Estimates, from a fitted model

For each compound: ML-estimated band gap [electron volts]; ML-estimated Debye temperature θ_D [K]; ML-estimated modulus of rigidity [GPa]; ML-estimated heat conductivity [W/(m K)]; ML-estimated formation enthalpy [eV/atom]
Cd4Sb2Se3 1.0 173 15 1.30 -0.42
Ba3Bi2O9Se 2.6 270 34 1.02 -2.04
Mo0.95W0.05O3 2.8 391 40 4.92 -1.95
ClGdTe 1.7 211 26 1.31 -2.03
BBaNaS3 3.5 241 16 1.17 -1.46
rhombohedral HfLi2Se6Te (R3) 1.4 207 18 0.89 -0.89
Ba6Br3N5W 2.3 175 17 1.14 -1.48
BaMgBi0.95Y0.05F 0.8 230 24 2.07 -2.01